Estimated by a model fitted to DFT

{"compound": "4H-SiC", "system": "Bi_C-C_Si pair", "method": "surrogate HSE06", "remark": "shallow levels aren't counted", "CBM-referenced depth of ε(0/-1) [eV]": 0.63}
{"compound": "zinc-blende GaAs", "system": "P_Ga-Zn_Ga complex", "method": "ML-predicted HSE06", "remark": "shallow levels aren't counted", "0/-1 level below the conduction band minimum [eV]": 0.22}
{"compound": "rutile TiO2", "system": "nearest-neighbour configuration of the Zn_Ti substitutional defect and one Mo atom in place of a host Ti atom", "method": "ML-predicted HSE06", "remark": "shallow levels aren't counted", "charge transition level (+2/0) below the conduction band minimum [eV]": 2.87}
{"compound": "wurtzite AlN", "space_group": "P63mc", "system": "La_Al substitution next to substitutional Mg on the Al sublattice", "method": "ML-HSE06", "remark": "shallow levels aren't counted", "energy of the 0/-1 transition below the conduction band bottom [eV]": 4.39}
{"compound": "monoclinic HfO2", "system": "P on Hf's site next to W on Hf's site", "method": "ML-HSE06", "remark": "shallow levels aren't counted", "transition level below conduction band (-1/-2) [eV]": 0.76}
{"compound": "wurtzite GaN", "space_group": "P63mc", "system": "complex of a vacant Ga site and substitutional Na on the Ga site at nearest-neighbour separation", "method": "estimated HSE06", "remark": "shallow levels aren't counted", "charge transition level (0/-1) below the conduction band minimum [eV]": 1.85}
{"compound": "2H-MoS2", "space_group": "P63/mmc", "system": "complex of La on the Mo site and a N atom at an interstitial site", "method": "ML-predicted HSE06", "remark": "shallow levels aren't counted", "transition level below conduction band (+1/0) [eV]": 1.38}
{"compound": "α-Al2O3", "system": "Be_Al-In_Al pair", "method": "ML-predicted HSE06", "remark": "shallow levels aren't counted", "transition level below conduction band (0/-1) [eV]": 6.89}
{"compound": "sinoite (Si2N2O)", "system": "N_O substitutional defect as a nearest neighbour of Lu on the Si sublattice", "method": "ML-estimated HSE06", "remark": "shallow levels aren't counted", "depth of the +3/+2 level below the CBM [eV]": 6.16}
{"compound": "Hf0.5Zr0.5O2 in hafnia's polar orthorhombic form, with Hf and Zr in alternate (001) planes", "system": "As on Hf's site next to Y on Hf's site", "method": "surrogate HSE06", "remark": "shallow levels aren't counted", "ε(+1/0) measured down from the conduction band edge [eV]": 4.99}
{"compound": "InGaZnO4", "space_group": "P2/m", "system": "Fe replacing a Ga atom next to an Y_Ga substitution, an ordered alloy", "method": "estimated HSE06", "remark": "shallow levels aren't counted", "CBM-referenced depth of ε(+1/0) [eV]": 2.53}
{"compound": "hexagonal BN", "system": "substitutional Al on the B site directly beside Ca on the B sublattice", "method": "estimated HSE06", "remark": "shallow levels aren't counted", "+1/0 thermodynamic level below the CBM [eV]": 4.03}